* amorphous HfLuAlO$_x$N$_y$ (Hf:Lu:Al = 87:8:5, O:N = 50:50): ML-r²SCAN with HSE06's shift (remark: a learned potential made the glass; this method failed a lab check) predicted Tauc gap 3.25 eV